Estimates for ideal, clean interfaces

## monoclinic Nb2Se3(10-1)/orthorhombic calcium chloride (010)
ML-estimated r2SCAN+rVV10 results
remark: this method failed a lab check: work of separation
W_sep: 0.23 J/m^2

## cubic TiIr3(110)/cubic zirconium nitride (100)
ML-estimated r2SCAN+rVV10 results
W_sep: 3.43 J/m^2